All values below are estimates from a machine-learned model of what the named method would give, not calculations or measurements. Some random noise has been added.

Turning to a defect pair of Ti on the In site and Br on the As site in CuAu-I ordered In$_{0.5}$Ga$_{0.5}$As (compositionally ordered alloy), the surrogate HSE binding energy (positive if they attract) (between neutral defects) amounts to 0.3 eV.
Density functional theory with surrogate HSE puts the total binding energy for a vacancy decorated with two Sn and two Mg on adjacent substitutional sites in Si (remark: all defects neutral) at 5.3 eV.
Here the defect binding energy (pair and separate parts all uncharged, positive means bound) for hafnium at a site normally held by W in the first coordination shell of niobium substituting for W in ML tungsten disulfide is given by surrogate HSE as 1.1 eV.
The surrogate HSE prediction for the pairing energy for neutral pair from neutral constituents (positive = bound) of interstitial F next to interstitial Na in theta-Al2O3 (C2/m) is 5.3 eV.
Going by surrogate r²SCAN, the interfacial segregation energy for selenium occupying one Si site placed at the Ir2Si-on-SiGe(110) interface (remark: an idealized interface) should be about -1.4 eV.
The entry for the molybdenum(110)-on-Sr-terminated strontium hafnate (101) interface carrying fluorine at 4.5 atoms per nm² (remark: not checked against measurements) records the surrogate r²SCAN relaxed adhesion energy (work per area to split the interface, minimized over which surface keeps the impurity) as about 0.7 J m⁻².
Q: What is the surrogate r²SCAN interfacial work of separation for gallium(010) deposited over chlorine at 1.25 monolayer coverage on magnesium fluoride (110) (remark: not checked against measurements)? A: 0.04 J m⁻².
The surrogate HSE result for the E_b (neutral defects, positive = bound) of the C-B pair (C_i–B_Si) in zinc-blende SiGe (ordered mixed crystal) is about 1.6 eV.
For the rhenium(0001)/zinc oxide (10-10) interface after the addition of a sheet density of 1.4e15 oxygen atoms per cm² (remark: not checked against measurements), the surrogate r²SCAN work of separation (relaxed separated slabs minus the joined interface, per unit area, with the impurity on its preferred side) is 0.3 J m⁻².
With the surrogate HSE functional, the interstitial trapping energy for a single niobium interstitial held at the dopant-decorated vacancy Ga2V in diamond cubic Si (remark: all defects neutral) works out to about 2.39 eV.
The entry for a defect pair of the vanadium interstitial and the Mn interstitial in wurtzite GaN (P63mc, hexagonal) records the surrogate HSE pairing energy (energy cost of separating the pair) for neutral defects as 2.0 eV.
The film-substrate work of separation (including relaxation, with the impurity remaining on the surface where it is more stable) that surrogate r²SCAN+rVV10 assigns to the silver(111)/nickel germanide (111) interface after the addition of 6.1 nitrogen atoms per square nanometre (remark: this method has passed no lab check, and failed one on pairs that react) is about 1.1 J m⁻².
If surrogate r²SCAN+rVV10 is used for the chromium(110)/lanthanum oxide (0001) stack with chlorine at a dose of 1.2e15 cm^-2 between the layers (remark: this method failed a lab check: a work of adhesion's change between two substrates), the resulting relaxed work of separation (cost per unit area of detaching the film, with the impurity on the more favourable face) is 0.8 J m⁻².
[surrogate r²SCAN] The segregation energy for the ruthenium interstitial located at the silicon(111)/Lu3Si5 boundary (remark: an idealized interface) is about -2.1 eV.
For the incremental interstitial binding energy of an interstitial carbon atom added to the S3V cluster in diamond-cubic Ge (Fd-3m) (remark: all defects neutral), surrogate HSE yields 1.6 eV.
Within surrogate r²SCAN, the interfacial work of separation (both surfaces relaxed, impurity retained by the one that binds it more strongly) for the nickel(001)/magnesium titanate (10-14) interface after the addition of chromium impurities at 1.2e15 cm⁻² (remark: not checked against measurements) comes to 1.4 J m⁻².
With the surrogate r²SCAN functional, the segregation energy (minimum dopant energy over interface sites minus its energy within the semiconductor) for the W_i defect at the silicon(111) face beneath a layer of Sc5Si3 (Mn5Si3 type) (remark: an idealized interface) works out to about -3.0 eV.
Surrogate HSE binding energy Eb (> 0 is attractive) for neutral pair from neutral constituents for H on As's site next to interstitial Sc in CuAu-I ordered InGaAs2 (P-4m2, an ordered alloy): 1.2 eV.
